Estimated by a model fitted to DFT

MgAu(110) [Pm-3m] covered by Pd$_2$Si(11-21) [P-62m] / ML-estimated r²SCAN+rVV10 / ideal work of separation (W$_{sep}$): 2.35 J m⁻²
ZrAl$_3$(001) [I4/mmm] covered by WB$_2$(0001) [P6$_3$/mmc] / ML-estimated r²SCAN+rVV10 / ideal work of separation (W$_{sep}$): 4.56 J m⁻²
ZnGa$_2$O$_4$(001)/Li(110) interface / ML-estimated r²SCAN+rVV10 (remark: this method failed a lab check: a work of adhesion's change between two substrates) / separation work: 2.09 J m⁻²
Im-3m W(111) on Fm-3m Al(110) / ML-estimated r²SCAN+rVV10 / ideal work of separation (W$_{sep}$): 4.67 J m⁻²